Estimates for ideal, clean interfaces

According to estimated r2SCAN+rVV10, Al(001) on LaInO3(010) (orthorhombic perovskite structure) (remark: this method failed a lab check: a work of adhesion's change between two substrates) has an interface separation energy of 2.94 J m-2.

At the estimated r2SCAN+rVV10 level, the Sc(0001)–TiSi(210) interface (remark: this method has passed no lab check, and failed one on pairs that react) shows an interface separation energy of 3.03 J m-2.

According to estimated r2SCAN+rVV10, the fcc Pd(110)/orthorhombic BaPbO$_{3}$(121) interface (remark: this method failed a lab check: work of separation) has a work of separation per unit area of 1.92 J m-2.

According to estimated r2SCAN+rVV10, the Ce(001)–V$_{2}$C(110) interface (remark: this method has passed no lab check, and failed one on pairs that react) has an interface separation energy of 3.37 J m-2.

At the estimated r2SCAN+rVV10 level, the rhombohedral Bi$_{4}$Se$_{3}$(0001)/rhombohedral Bi$_{3}$Se$_{4}$(0001) interface shows a work of separation per unit area of 0.39 J m-2.

According to estimated r2SCAN+rVV10, the trigonal Sc$_{2}$C(0001)/NaCl-type NaH(100) interface (remark: this method failed a lab check: work of separation) has a work of separation per unit area of 1.04 J m-2.

At the estimated r2SCAN+rVV10 level, the CsCl-type ThTe(110)/cubic CoAl(110) interface shows a work of separation per unit area of 2.48 J m-2.

According to estimated r2SCAN+rVV10, the hexagonal Ti(0001)/trigonal ZrTe$_{2}$(0001) interface has a work of separation per unit area of 1.96 J m-2.